Estimates, from a fitted model

For each compound: ML-estimated lattice thermal conductivity [W m⁻¹ K⁻¹]; ML-estimated volume per atom [Å³ per atom]; ML-estimated bulk modulus B [GPa]
CaAg0.04Cu0.96P 3.3 18.52 77
Ga0.6InMg0.4S2 (I-42d, No. 122) 1.4 23.0 37
Tl2B2S5 0.8 21.4 24
MnSiPt0.25Ir0.75 4.6 14.05 170
Na2BaTe2 2.0 35.7 24
Ca2Sb0.33As1.67S5 0.9 23.7 37
Zn3ErAs3 2.9 21.0 65
Ag0.01In2Te0.25S2.75 1.5 24.8 45